strontium europium tantalum oxide Sr2EuTaO6 (R-3, rhombohedral) / ML-r²SCAN / formation energy -3.28 eV per atom
strontium ruthenium oxide Sr8Ru4O15 (Pmmm, orthorhombic) / ML-r²SCAN+U / formation energy -2.36 eV per atom
calcium palladium iridium oxide Ca2PdIrO8 (P2/m, monoclinic) / ML-r²SCAN / formation energy -1.48 eV per atom
intermetallic ZrPtCo (F-43m, cubic) / ML-HSE / formation energy -0.67 eV per atom